Estimated by a model fitted to DFT

{"compound": "ZrN", "system": "As_Zr-V_Zr pair, rock-salt", "method": "estimated r2SCAN", "migration enthalpy [eV]": 3.07}
{"compound": "bulk 2H-WSe2", "system": "nearest-neighbor pair of Sn in place of one W atom and Ba at a W site", "method": "ML-predicted HSE06", "binding energy (positive if they attract) (Ba_W(0) + Sn_W(0) → Ba_W–Sn_W(0)) [eV]": 0.93}
{"compound": "monoclinic ZrO2", "system": "Ge_Zr-Sn_Zr complex", "method": "surrogate HSE06", "remark": "shallow levels aren't counted", "-2/-4 charge-state transition energy above the VBM [eV]": 4.46}
{"compound": "hafnon, HfSiO4", "system": "B substituting for Si paired with a Mg_Hf substitution", "method": "ML-predicted HSE06", "remark": "shallow levels aren't counted", "energy of the -2/-3 transition above the valence band top [eV]": 2.31}
{"compound": "Al2O3", "space_group": "R-3c", "system": "As migration by the vacancy mechanism, corundum, on O's site, paired with a vacancy of O, charge -1", "method": "ML-estimated r2SCAN", "rate-limiting migration barrier [eV]": 4.69}
{"compound": "zinc-blende GaAs", "system": "complex of N at an As site and interstitial C", "method": "ML-predicted HSE06", "binding energy with pair and constituents neutral [eV]": 1.25}
{"compound": "quartz-type GeO2", "system": "N_O substitution next to Te at an O site", "method": "ML-HSE06", "binding energy (positive if they attract) (N_O(+1) + Te_O(+2) → N_O–Te_O(+3)) [eV]": 1.55}
{"compound": "zinc-blende CdTe", "system": "N_Te bound to a nearest-neighbour Te vacancy [+1]", "method": "ML-estimated r2SCAN", "rate-limiting migration barrier [eV]": 1.74}
{"compound": "molybdenite (MoS2)", "space_group": "P63/mmc", "system": "Ba on Mo's site next to Be on Mo's site", "method": "ML-HSE06", "binding energy associated with Ba_Mo(-1) + Be_Mo(-1) → Ba_Mo–Be_Mo(-2) [eV]": 1.71}
{"compound": "ZnS", "space_group": "F-43m", "system": "Ge atom at an interstitial site, q = 0, zinc-blende", "method": "ML-r2SCAN", "kinetic barrier to long-range diffusion [eV]": 0.78}
{"compound": "wurtzite GaN", "system": "complex of one Sr atom in place of a host Ga atom and Mg substituting for Ga at nearest-neighbour separation", "method": "surrogate HSE06", "binding energy (positive if they attract) (Mg_Ga(-1) + Sr_Ga(0) → Mg_Ga–Sr_Ga(-1)) [eV]": 0.29}
{"compound": "β-Si3N4", "system": "substitutional As on the Si site with an extra Cr atom between lattice sites as its nearest neighbour", "method": "estimated HSE06", "energy gain upon As_Si(-1) + Cr_i(+1) → As_Si–Cr_i(0) [eV]": 2.1}
{"compound": "tungstenite (WS2)", "space_group": "P63/mmc", "system": "substitutional B on the W sublattice next to substitutional Cd on the W sublattice", "method": "ML-predicted HSE06", "binding energy for E_F pinned at the valence band's top [eV]": 1.02}
{"compound": "rhombohedral LaAlO3", "system": "Zn replacing an Al atom beside Cu replacing an Al atom", "method": "surrogate HSE06", "remark": "shallow levels aren't counted", "+1/0 ionization level above the VBM [eV]": 0.45}
{"compound": "α-quartz SiO2", "space_group": "P3221", "system": "one Fe atom in place of a host Si atom and one Cu atom in an interstitial position on neighbouring sites", "method": "ML-estimated HSE06", "association energy for Fe_Si(-1) + Cu_i(+1) → Fe_Si–Cu_i(0) [eV]": 1.55}
{"compound": "h-BN", "system": "substitutional Cl on the N site as a nearest neighbour of the Ba-on-B substitution", "method": "surrogate HSE06", "fixed-charge binding energy for Ba_B(-1) + Cl_N(+2) → Ba_B–Cl_N(+1) [eV]": 3.79}
{"compound": "β-Ga2O3", "system": "vanadium diffusing interstitially, q = +4", "method": "ML-predicted HSE06 hybrid DFT", "migration barrier [eV]": 0.96}
{"compound": "zinc-blende InP", "space_group": "F-43m", "system": "Ga_In-P_i pair", "method": "surrogate HSE06", "remark": "shallow levels aren't counted", "+1/0 ionization level above the VBM [eV]": 1}
{"compound": "rutile SnO2", "space_group": "P42/mnm", "system": "nearest-neighbor pair of S in place of one O atom and Ga substituting for Sn", "method": "ML-estimated HSE06", "binding energy associated with Ga_Sn(-1) + S_O(+6) → Ga_Sn–S_O(+5) [eV]": 3.68}
{"compound": "polar orthorhombic HfO2", "system": "B_Hf-Y_Hf pair", "method": "estimated HSE06", "remark": "shallow levels aren't counted", "location of ε(+2/+1) above the valence band edge [eV]": 0.4}
{"compound": "wurtzite BeO", "system": "Sc_Be-V_Be pair carrying total charge -1", "method": "ML-r2SCAN", "rate-limiting migration barrier [eV]": 2.31}
{"compound": "zircon, ZrSiO4", "system": "Ta interstitial in charge state +3", "method": "ML-estimated r2SCAN", "kinetic barrier to long-range diffusion [eV]": 0.6}
{"compound": "La2O3", "system": "-1 state of As_O + V_O complex, hexagonal", "method": "ML-estimated HSE06", "hopping barrier for long-range diffusion [eV]": 2.99}
{"compound": "zinc-blende SiGe", "space_group": "F-43m", "system": "one S atom in place of a host Si atom paired with one O atom in an interstitial position at nearest-neighbour distance, an ordered alloy", "method": "ML-HSE06", "complex binding energy, S_Si(+1) + O_i(0) → S_Si–O_i(+1) [eV]": 0.33}